Note: every value here is a machine-learned estimate of the named method's result; none was calculated or measured. Some random noise has been added.

The value we adopt for the ML-estimated r2SCAN segregation energy (negative when the best interface site is more stable than a site inside the semiconductor) of the Sc_i defect at the junction of ScPt and Si(111) (remark: an idealized interface) is -2.3 eV.
For a Co dopant on an Al site complexed with B at an interstitial site (Co(Al)–B(i)) in AlAs, the pair binding energy (neutral defects, isolated defects minus complex) at the ML-estimated HSE06 level of theory is about 2.7 eV.
According to ML-estimated HSE06, the complex binding energy (energy released on pairing) for neutral pair from neutral constituents for Ag on C's site next to Zr on C's site in C (Fd-3m) equals 0.9 eV.
For a substitutional N atom in the interfacial region of MgGa2/Si(111) (remark: an idealized interface), the ML-estimated r2SCAN segregation energy (final minus initial energy as the dopant leaves the semiconductor interior for the best interface site) is -1.60 eV.
